Estimated by a model fitted to DFT

Q: What does ML-estimated HSE06 give for an extra, interstitial C atom beside Hf on the C site in 4H-SiC?
A: The binding energy, neutral complex from neutral partners is 1.4 eV.

Task: estimate the ML-estimated HSE06 result for N on O's site next to P on Hf's site in monoclinic HfO2.
Answer: complex binding energy with E_F at the host's own trapped hole's level 0.74 eV